Estimates from a network trained on simulations for real and hypothetical materials (not simulated directly):

Calculations on C7H7LiO4 (#163) with ML-r2SCAN+rVV10 yield a hole effective mass of 7.5 m0. Calculations on the In0.6875Al0.3125As0.625P0.375/Hg0.25Zn0.375Mg0.375S0.0625Se0.9375 heterojunction, pseudomorphic on InP(001) with ML-HSE06 + SOC (remark: this method failed a lab check) yield an Ev(In0.6875Al0.3125As0.625P0.375) - Ev(Hg0.25Zn0.375Mg0.375S0.0625Se0.9375) of 0.64 eV. Calculations on YTlK2Cl6 (#14) (carriers: both) with ML-HSE06 with spin-orbit coupling where it matters, averaged at 300 K yield an avg. mh* at the HSE06 level of 1.70 m0. With ML-r2SCAN+rVV10, we obtain for Ga4Ba3Sb7 (#229) a plasma frequency ωp of 3.53 eV. With ML-r2SCAN, we obtain for Ga2SrGeSiO8 (#14) an ε∞ (r2SCAN) of 2.80. Calculations on Fe2LiBa6Si15 (#156) with ML-r2SCAN yield a compression modulus of 58 GPa. With ML-HSE06, we obtain for YK3O4 (#2) an estimated energy gap of 4.47 eV. With ML-PBEsol, we obtain for the (1-10) surface of Sc6Nb2Rh3N9 (P1) an E_surf of 1.55 J m⁻². With ML-r2SCAN, we obtain for Cr4GaS8 (#216) a bulk resistivity at room temperature of 159 micro-ohm cm. Calculations on amorphous La0.48P0.36Ti0.16O1.94 with ML-r2SCAN+rVV10 (remark: a learned potential made the glass) yield a formation energy of -3.33 eV atom⁻¹. Calculations on Ag2CdSiSe4 (I-4) with ML-r2SCAN+rVV10 yield a static εr of 9.9. Calculations on the (021) Cr2Ag4Ba surface (#65) with ML-r2SCAN yield a work function of 3.25 eV.